{"compound": "Fe1 Ni4", "space_group": "R-3m", "method": "ML-DFT (r2SCAN)", "mean linear CTE at room temperature [×10⁻⁶ K⁻¹]": 11.1}
{"compound": "Li9 O15 Ta3 Ti2", "space_group": "C2", "method": "ML-DFT (r2SCAN)", "mean linear CTE at room temperature [×10⁻⁶ K⁻¹]": 16.0}
{"compound": "As1 Co1 Te1", "space_group": "P21/c", "method": "ML-r2SCAN, quasi-harmonic to first order", "average linear CTE at room temperature (r2SCAN) [×10⁻⁶ K⁻¹]": 9.9}
{"compound": "N2 Sr1 Ta1", "space_group": "P21/m", "method": "ML-r2SCAN, quasi-harmonic to first order", "average linear CTE at room temperature (r2SCAN) [×10⁻⁶ K⁻¹]": 8.4}
{"compound": "Hf1 Mn1 O3", "space_group": "R-3", "method": "ML-r2SCAN, quasi-harmonic to first order", "average linear CTE at room temperature (r2SCAN) [×10⁻⁶ K⁻¹]": 7.9}
{"compound": "Pd1 Sc4 Si2", "space_group": "R-3m", "method": "ML-r2SCAN, quasi-harmonic to first order", "average linear CTE at room temperature (r2SCAN) [×10⁻⁶ K⁻¹]": 11.4}
{"compound": "Ba3Tl(CN)3", "space_group": "P63/m", "method": "ML-DFT (r2SCAN)", "mean linear CTE at room temperature [×10⁻⁶ K⁻¹]": 14.7}
{"compound": "Lu4 O3 Si6 Sn2", "space_group": "I422", "method": "ML-r2SCAN, quasi-harmonic to first order", "average linear CTE at room temperature (r2SCAN) [×10⁻⁶ K⁻¹]": 10.3}